Surrogate-model predictions

Crystal & Method & Remark & W$_{sep}$ [J m⁻²] \\
\hline
AlB$_{2}$(10-11) grown on AlTi$_{4}$N$_{3}$(0001) & ML-estimated r²SCAN+rVV10 & - & 4.76 \\
interface between Ni(111) and SrO-terminated cubic perovskite-structured SrTiO$_{3}$(001) & ML-estimated r²SCAN+rVV10 & this method failed a lab check: a work of adhesion's change between two substrates & 1.09 \\